Estimates for ideal, clean interfaces

Crystal; Method; Remark; Result
Fd-3m ZrW2(111) on P63/mmc Er(10-10); ML-predicted r2SCAN+rVV10; -; work per unit area to separate the interface into two free surfaces 3.89 J m⁻²
Sb(0001) on N-ended Ta2N(0001) (ε-Fe2N structure); ML-predicted r2SCAN+rVV10; this method has passed no lab check, and failed one on pairs that react; reversible work per unit area to separate the interface into two free surfaces 0.42 J m⁻²
orthorhombic indium monosulfide (100) on cubic silver bromide (100); ML-predicted r2SCAN+rVV10; -; work per unit area to separate the interface into two free surfaces 0.44 J m⁻²
rock-salt indium monotelluride (100) on CsCl-type HoHg(111); ML-predicted r2SCAN+rVV10; -; work per unit area to separate the interface into two free surfaces 2.06 J m⁻²
hexagonal zinc(0001) on monoclinic Co2Al9(101); ML-predicted r2SCAN+rVV10; -; work per unit area to separate the interface into two free surfaces 2.23 J m⁻²
cubic silicon(110) on rock-salt sodium iodide (110); ML-predicted r2SCAN+rVV10; -; work per unit area to separate the interface into two free surfaces 0.45 J m⁻²
orthorhombic zirconium digermanide (010) on hexagonal zirconium(0001); ML-predicted r2SCAN+rVV10; -; work per unit area to separate the interface into two free surfaces 4.33 J m⁻²
cubic cobalt aluminide (110) on Cu3Au-type PaIr3(100); ML-predicted r2SCAN+rVV10; -; work per unit area to separate the interface into two free surfaces 4.72 J m⁻²
P-3m1 CaCd2P2(0001) on Fm-3m BaF2(111); ML-predicted r2SCAN+rVV10; -; work per unit area to separate the interface into two free surfaces 0.82 J m⁻²
Pm-3m VIr3(100) on P63/mmc Ti3AlC2(0001); ML-predicted r2SCAN+rVV10; -; work per unit area to separate the interface into two free surfaces 6.26 J m⁻²
P63/mmc Re(10-10) on Fm-3m Fe3Si(111); ML-predicted r2SCAN+rVV10; -; work per unit area to separate the interface into two free surfaces 4.85 J m⁻²
Na(110) on S-ended Ti2SC(0001) (211 MAX structure); ML-predicted r2SCAN+rVV10; this method has passed no lab check, and failed one on pairs that react; reversible work per unit area to separate the interface into two free surfaces 1.7 J m⁻²
cubic MgPd(100) on trigonal Co2AlSi2(11-20); ML-predicted r2SCAN+rVV10; -; work per unit area to separate the interface into two free surfaces 3.15 J m⁻²
tetragonal K2MgH4(001) on cubic Mg3NF3(100); ML-predicted r2SCAN+rVV10; -; work per unit area to separate the interface into two free surfaces 1.26 J m⁻²
orthorhombic LaRh(010) on orthorhombic Ir3Si4(100); ML-predicted r2SCAN+rVV10; -; work per unit area to separate the interface into two free surfaces 2.84 J m⁻²
monoclinic bismuth vanadate (110) on 2H-AgAlO2(11-20); ML-predicted r2SCAN+rVV10; -; work per unit area to separate the interface into two free surfaces 1.09 J m⁻²
hexagonal niobium nitride (10-12) on fcc platinum(111); ML-predicted r2SCAN+rVV10; -; work per unit area to separate the interface into two free surfaces 5.19 J m⁻²
hexagonal ruthenium(0001) on orthorhombic AlO2H(100); ML-predicted r2SCAN+rVV10; this method failed a lab check: work of separation; work per unit area to separate the interface into two free surfaces 0.54 J m⁻²
CsCl-type PrCd(100) on cubic lanthanum monosulfide (100); ML-predicted r2SCAN+rVV10; -; work per unit area to separate the interface into two free surfaces 1.11 J m⁻²